{"formula": "amorphous Hf0.9Si0.1O2 on GaN", "xc": "ML-r2SCAN with hybrid band edges", "remark": "a learned potential made the glass; this method failed a lab check", "conduction band offset (Hf0.9Si0.1O2 relative to GaN) [eV]": 2.10}
{"formula": "β-In0.25Al0.75GaO3/β-In0.5Al1.5O3 heterojunction grown on β-Al0.75In0.5Ga0.75O3(001)", "xc": "an ML model of a dielectric-dependent hybrid + spin-orbit coupling", "remark": "this method failed a lab check", "VBM of β-Al0.75In0.25GaO3 relative to β-Al1.5In0.5O3 [eV]": 0.31}